{"formula": "tetragonal NaInGa₄Se₈(101) slab", "sg": "#111", "case": "from the bulk band edges", "xc": "ML-DFT-HSE06", "ionization energy [eV]": 6.18}
{"formula": "trigonal Mg₃Ga₁₂As₁₄(101̄2) slab", "sg": "#156", "case": "from the bulk band edges", "xc": "ML-DFT-HSE06", "ionization energy [eV]": 5.15}
{"formula": "monoclinic K₄Cu₂Te₂S(301) slab", "sg": "#15", "case": "from the bulk band edges", "xc": "ML-r²SCAN+rVV10", "ionization energy [eV]": 3.48}
{"formula": "monoclinic CaTaF₇ (calcium heptafluorotantalate)", "sg": "#11", "case": "(201̄) surface, from the bulk band edges", "xc": "ML-DFT-HSE06", "ionization energy [eV]": 11.48}
{"formula": "orthorhombic Sr₃Al₂P₄(101) slab", "sg": "#62", "case": "from the bulk band edges", "xc": "ML-r²SCAN+rVV10", "ionization energy [eV]": 3.38}
{"formula": "monoclinic Ba₂P₂S₆ (barium hexathiohypodiphosphate)", "sg": "#14", "case": "(100) surface, from the bulk band edges", "xc": "ML-r²SCAN+rVV10", "ionization energy [eV]": 5.87}
{"formula": "rhombohedral LiLa₂AgTe₄O₁₆(101̄4) slab", "sg": "#166", "case": "from the bulk band edges", "xc": "ML-DFT-HSE06", "ionization energy [eV]": 7.18}
{"formula": "trigonal RbAlMo₂O₈ (rubidium aluminum molybdate)", "sg": "#164", "case": "(0001) surface, from the bulk band edges", "xc": "ML-DFT-r2SCAN", "ionization energy [eV]": 6.34}
{"formula": "Cu2TaO3(PO4)", "sg": "Cm", "case": "(010) surface, from the bulk band edges", "xc": "ML-DFT-HSE06", "ionization energy [eV]": 8.62}
{"formula": "RbCu2Sc3Se6", "sg": "C2/m", "case": "(100) surface, from the bulk band edges", "xc": "ML-r²SCAN+rVV10", "ionization energy [eV]": 4.15}
{"formula": "Er(SeO3)F", "sg": "Pnma", "case": "(001) surface, from the bulk band edges", "xc": "ML-DFT-HSE06", "remark": "4f levels left out", "ionization energy [eV]": 7.90}
{"formula": "cubic Rb₂SiF₆ (rubidium fluorosilicate)", "sg": "#225", "case": "(331) surface, from the bulk band edges", "xc": "ML-DFT-HSE06", "ionization energy [eV]": 9.89}